Machine-learning estimates, not calculations

orthorhombic ZrGe(110)/cubic HgF$_{2}$(100) stack
functional: estimated r²SCAN+rVV10
remark: this method failed a lab check: work of separation
interfacial work of separation: 3.47 J/m2

rhombohedral KYS$_{2}$(10$\bar{1}$4)/cubic TlBr(110) stack
functional: estimated r²SCAN+rVV10
interfacial work of separation: 0.5 J/m2

cubic HoTe(100)/trigonal Te(10$\bar{1}$0) stack
functional: estimated r²SCAN+rVV10
remark: this method failed a lab check: work of separation
interfacial work of separation: 0.75 J/m2

P42/mnm SnO2(100) on P42/mmc PtS(101)
functional: estimated r²SCAN+rVV10
interfacial work of separation: 0.71 J/m2

cubic GaP(111)B/rhombohedral NaHoS$_{2}$(0001) stack
functional: estimated r²SCAN+rVV10
interfacial work of separation: 0.87 J/m2

Pm-3m YbHg(100) on Fm-3m TiC(100)
functional: estimated r²SCAN+rVV10
interfacial work of separation: 2.14 J/m2

Pm-3m MgPd(110) on Im-3m Ta(100)
functional: estimated r²SCAN+rVV10
interfacial work of separation: 3.14 J/m2

cubic Pt(100)/cubic ZnSe(100) stack
functional: estimated r²SCAN+rVV10
remark: this method failed a lab check: work of separation
interfacial work of separation: 2.5 J/m2

I41md TaAs(001) on Pnma Ni3B(001)
functional: estimated r²SCAN+rVV10
interfacial work of separation: 5.22 J/m2

cubic LiGa(110)/tetragonal La$_{2}$O$_{2}$Te(103) stack
functional: estimated r²SCAN+rVV10
remark: this method failed a lab check: work of separation
interfacial work of separation: 0.73 J/m2

monoclinic NdS$_{2}$(010)/cubic TiPtGe(100) stack
functional: estimated r²SCAN+rVV10
interfacial work of separation: 1.76 J/m2

cubic ScAl$_{3}$(110)/cubic CuAu$_{3}$(100) stack
functional: estimated r²SCAN+rVV10
interfacial work of separation: 3.15 J/m2

R-3m CaUO4(01-12) on P-4m2 AlInP2(001) [zincblende (100)]
functional: estimated r²SCAN+rVV10
interfacial work of separation: 0.64 J/m2

P63/mmc Zr(0001) on I4/mmm Li2CN2(101)
functional: estimated r²SCAN+rVV10
remark: this method failed a lab check: work of separation
interfacial work of separation: 0.86 J/m2

P42/mnm V8N(100) on I4/mmm Gd2BiO2(103)
functional: estimated r²SCAN+rVV10
interfacial work of separation: 3.13 J/m2

hexagonal WC(10$\bar{1}$1)/tetragonal Zr$_{2}$Ni(211) stack
functional: estimated r²SCAN+rVV10
interfacial work of separation: 4.45 J/m2

hexagonal AuSn(0001)/trigonal CaMg$_{2}$As$_{2}$(0001) stack
functional: estimated r²SCAN+rVV10
remark: this method failed a lab check: work of separation
interfacial work of separation: 1.91 J/m2

tetragonal WSi$_{2}$(101)/orthorhombic YGe$_{3}$(021) stack
functional: estimated r²SCAN+rVV10
interfacial work of separation: 2.2 J/m2

Ba(110) in contact with Nb$_{2}$O$_{5}$(111)
functional: estimated r²SCAN+rVV10
remark: this method failed a lab check: a work of adhesion's change between two substrates
interfacial work of separation: 1.93 J/m2

tetragonal ZrSiSe(001)/tetragonal TlAlF$_{4}$(001) stack
functional: estimated r²SCAN+rVV10
remark: this method failed a lab check: work of separation
interfacial work of separation: 0.25 J/m2

rhombohedral Sb(0001)/hexagonal Ta$_{5}$N$_{6}$(0001) stack
functional: estimated r²SCAN+rVV10
interfacial work of separation: 1.79 J/m2

Al(001) in contact with Si-terminated Mo$_{5}$Si$_{3}$(110)
functional: estimated r²SCAN+rVV10
remark: this method has passed no lab check, and failed one on pairs that react
interfacial work of separation: 2.14 J/m2

hexagonal Ti(0001)/cubic SrTe(100) stack
functional: estimated r²SCAN+rVV10
remark: this method failed a lab check: work of separation
interfacial work of separation: 1.14 J/m2

cubic Ag(110)/trigonal Sc$_{2}$C(10$\bar{1}$0) stack
functional: estimated r²SCAN+rVV10
interfacial work of separation: 2.35 J/m2